# Output of a DFT surrogate for materials that may not exist (not first-principles results)

When Mg4Si7Ni3Rh (P-6c2) is calculated with ML-r2SCAN, the unscreened plasma frequency is 4.3 eV.

When LaNiSi3 (I4mm) is calculated with ML-r2SCAN, the unscreened plasma frequency is 4.5 eV.

When MnGaB (P2/c) is calculated with ML-r2SCAN, the unscreened plasma frequency is 2.7 eV.

We ran ML-r2SCAN on TiNiAs (P-62m) and found that its unscreened plasma frequency is 2.0 eV.

When Fe3CoB3 (C2/m) is calculated with ML-r2SCAN, the unscreened plasma frequency is 3.4 eV.

When YNb2Sn3 (P-3m1) is calculated with ML-r2SCAN, the unscreened plasma frequency is 2.6 eV.

When Ca2Zr4Zn4Cu3Ag4 (P4/mmm) is calculated with ML-r2SCAN, the unscreened plasma frequency is 3.1 eV.

We ran ML-r2SCAN on Pd5Au2Zn4 (C2/m) and found that its unscreened plasma frequency is 5.6 eV.

We ran ML-r2SCAN on Ta2Hf2Pd (I4/mmm) and found that its unscreened plasma frequency is 4.8 eV.

When La5Co4TcNi3 (P3m1) is calculated with ML-r2SCAN, the unscreened plasma frequency is 1.7 eV.

We ran ML-r2SCAN on Ca2Mg4Cl (R-3m) and found that its unscreened plasma frequency is 4.0 eV.

We ran ML-r2SCAN on MoCr2Ga (P4_2/mmc) and found that its unscreened plasma frequency is 3.2 eV.

When ZrTiIn4 (F-43m) is calculated with ML-r2SCAN, the unscreened plasma frequency is 2.1 eV.

When Fe2CoPt (P4mm) is calculated with ML-r2SCAN, the unscreened plasma frequency is 6.1 eV.

We ran ML-r2SCAN on Li5Hg5Ge4Pb6 (R3m) and found that its unscreened plasma frequency is 3.2 eV.

When In4SbTe2S (P2/m) is calculated with ML-r2SCAN+rVV10, the unscreened plasma frequency is 4.8 eV.

We ran ML-r2SCAN on Co2Sn5 (C2/c) and found that its unscreened plasma frequency is 3.0 eV.

We ran ML-r2SCAN on TiPt5Zn4 (P4/mmm) and found that its unscreened plasma frequency is 5.6 eV.

When HfZr6Ti2 (P6/mmm) is calculated with ML-r2SCAN, the unscreened plasma frequency is 3.1 eV.

We ran ML-r2SCAN on Sc5CBi2Sb (P4/mmm) and found that its unscreened plasma frequency is 2.5 eV.

We ran ML-r2SCAN on La4Ca2N (P2_1/m) and found that its unscreened plasma frequency is 1.5 eV.

We ran ML-r2SCAN on YSc3Fe (Cm) and found that its unscreened plasma frequency is 1.4 eV.

We ran ML-r2SCAN on Be12Zn2CoPd3Au2 (I4mm) and found that its unscreened plasma frequency is 4.6 eV.

We ran ML-r2SCAN on Ca3GaN (Cmcm) and found that its unscreened plasma frequency is 3.0 eV.

We ran ML-r2SCAN on Ca21Y2Ti3Ru18 (C2/m) and found that its unscreened plasma frequency is 2.2 eV.

We ran ML-r2SCAN on BaSiBi (Cmcm) and found that its unscreened plasma frequency is 3.8 eV.

When CoNiGa3 (P2/m) is calculated with ML-r2SCAN, the unscreened plasma frequency is 4.0 eV.

When CuTe6 (R-3m) is calculated with ML-r2SCAN, the unscreened plasma frequency is 6.5 eV.

We ran ML-r2SCAN on Fe3Ni6Sb6Te10Pd29 (P21) and found that its unscreened plasma frequency is 2.2 eV.

We ran ML-r2SCAN on TaV2N2 (R-3m) and found that its unscreened plasma frequency is 4.7 eV.

We ran ML-r2SCAN on Al4AsSe3 (I4/mmm) and found that its intraband plasma energy at the r2SCAN level is 5.7 eV.

We ran ML-r2SCAN on Y2ZnGa2 (C2/m) and found that its unscreened plasma frequency is 2.7 eV.